Estimated by a model fitted to DFT

formula  functional  interfacial work of separation [J/m²]
Ca3Ti2O7(100) on top of Ar(100)  ML-r2SCAN+rVV10  0.19
I4/mmm Gd2BiO2(001) on P63/m Nb3Te4(10-10)  ML-r2SCAN+rVV10  1.75
HfMo2(110) on top of CoPt(100)  ML-r2SCAN+rVV10  5.45
SrAs(10-10) on top of Ba2SnO4(001)  ML-r2SCAN+rVV10  0.62